These calculated values have been blurred a little, so none is exact.

With approximate r²SCAN+rVV10, the ideal work of separation (unrelaxed) for the graphite/ML GaS junction is 0.21 J m⁻².
The work of separation W_sep without relaxation for crystalline Mo3ZrC4 on amorphous Al2O3 with 7 O/nm² between them (remark: a learned potential made the glass), according to approximate r2SCAN, is 2.01 J m⁻².
In this work, the ideal work of separation (unrelaxed) for the Sb (0001)/ML InSe junction at the approximate r²SCAN+rVV10 level is about 0.0 J m⁻².
For a system consisting of a largely disordered LuZn gate electrode on Al2O3, interfacial oxygen 4.5 nm⁻² (remark: a learned potential made the glass), the approximate r2SCAN work of separation W_sep without relaxation is 3.7 J m⁻².
With approximate r2SCAN, the work of separation W_sep without relaxation for a Sn3Sc gate electrode on SiO2 (remark: a learned potential made the glass) is about 0.15 J m⁻².
With exchange and correlation described by approximate r2SCAN, the work of separation W_sep without relaxation for a crystalline Nb3HfN4 gate electrode on HfO2, interfacial oxygen 2 nm⁻² (remark: a learned potential made the glass) is about 4.04 J m⁻².
For the Co (0001)/ML MoSe2 junction, we find the approximate r²SCAN+rVV10 ideal work of separation (unrelaxed) to be 1.67 J m⁻².
